Approximate values from a learned model for materials that may not exist.

With ML-r2SCAN+rVV10, we obtain for Cs$_{4}$HfSe$_{4}$ (I$\bar{4}$2m) a m$_{e}$* of 0.77 m_0.